{"compound": "HfSiTe", "space_group": "R-3m", "method": "ML-r²SCAN", "rms Fermi velocity [×10⁵ m/s]": 7.37}
{"compound": "PdGd2Sb4", "space_group": "#115", "method": "ML-r²SCAN", "rms Fermi velocity [×10⁵ m/s]": 6.17}
{"compound": "AuCu4Gd", "space_group": "#216", "method": "ML-r²SCAN", "rms Fermi velocity [×10⁵ m/s]": 3.76}
{"compound": "ZnAuYCa", "space_group": "#25", "method": "ML-r²SCAN", "rms Fermi velocity [×10⁵ m/s]": 4.56}